Surrogate-model predictions

Within ML-estimated HSE06, the (F$_\text{O}$ + Te$_\text{O}$) complex in monoclinic hafnia (P2$_{1}$/c) is found to have a binding energy for (F$_\text{O}$-Te$_\text{O}$)[3−] formed from F$_\text{O}$[1−] + Te$_\text{O}$[2−] (positive = bound) of 1.2 eV.